A fitted model's guesses for materials that may not exist.

cubic Au(110)/trigonal BaMg2Bi2(0001) interface by ML-r²SCAN+rVV10 with HSE06 band edges (remark: this method failed a lab check) → Schottky barrier to the conduction band 0.58 eV
monoclinic Nb2Se(100)/cubic ZnCr2O4(111) interface by ML-r²SCAN+rVV10 with HSE06 band edges (remark: this method failed a lab check) → Schottky barrier to the conduction band 1.85 eV
cubic ScS(100)/rhombohedral Ba3P2O8(01-15) interface by ML-r²SCAN+rVV10 with HSE06 band edges (remark: this method failed a lab check) → Schottky barrier to the conduction band 1.61 eV
P-62m Pd2Si(0001) on P21/c La2Si2O7(001) by ML-r²SCAN+rVV10 with HSE06 band edges (remark: this method failed a lab check) → Schottky barrier to the conduction band 3.16 eV
Fm-3m Ir(100) on R-3m Bi2Te3(0001) by ML-r²SCAN+rVV10 with HSE06 band edges (remark: this method failed a lab check) → Schottky barrier to the conduction band -0.56 eV
TaN(11-20) [P-62m]/tetragonal SnO2(100) interface, lattice match 2 by ML-r²SCAN+rVV10 with HSE06 band edges (remark: this method failed a lab check) → Schottky barrier to the conduction band 0.02 eV
P-6m2 WC(10-10) on I4/mmm Sr2TiO4(001), fit 2 by ML-r²SCAN+rVV10 with HSE06 band edges (remark: this method failed a lab check) → Schottky barrier to the conduction band 2.63 eV
cubic AcH2(111)/monoclinic Lu2Si2O7(010) interface, lattice match 2 by ML-r²SCAN+rVV10 with HSE06 band edges (remark: this method failed a lab check) → Schottky barrier to the conduction band 1.67 eV